Estimates, from a fitted model

# ML-estimated formation enthalpy per atom [eV/atom]; ML-estimated bulk modulus B [gigapascals]; ML-estimated room-temperature thermal conductivity [W/(cm K)]; ML-estimated highest phonon frequency [cm⁻¹]; ML-estimated shear modulus [GPa]
ordered Na0.5Cs0.5H: -0.28 12 0.0170 700 9.3
Pb0.0862Ba1.6378H2.447Cl: -1.28 29 0.0158 1000 17.4
Ni2HoGe: -0.68 130 0.108 240 49.6
Mo7O30Sm7: -2.83 120 0.0328 850 51
Fe3Li2RuS6: -0.79 49 0.0336 430 21.1
LaNa2S5SeSi: -1.41 34 0.0081 580 16.4
OZr2: -2.00 160 0.209 430 87
SrAl3: -0.26 52 0.211 340 32.6
Ag4Nb2O10Se: -1.45 77 0.0077 900 20.1
Zn6Ge3N8: -0.31 170 0.167 770 89
Rh3Y5 (P6_3/mcm, No. 193): -0.71 78 0.0434 190 18.2
Ag2Ge2Ta3: -0.14 170 0.091 270 69
Br2H2NiO: -0.86 20 0.0217 2100 12.2
rubidium tetrabromopalladate (Rb2PdBr4): -1.41 12 0.0095 240 6.4
Dy4O10SSr: -3.37 130 0.0147 980 59
Ni2Y5: -0.28 50 0.0118 180 17.2
Hg7.5As4Cl5.3F0.7: -0.51 32 0.0052 330 12.1
H10Mg3O8: -1.67 36 0.104 4300 30.5
Cl6Cs2InRb: -2.01 16 0.0060 310 7.9
Cl13SbSi2: -1.14 8 0.0095 650 4.52
Ag2Te2Tl: -0.16 33 0.0489 150 10.1
GePdTm (P-62m, No. 189): -1.02 120 0.131 230 54
Cs5F14Sc3 (P4/mnc, No. 128): -3.74 26 0.0134 530 14.0
Al2SiTe5: -0.46 23 0.0171 450 13.6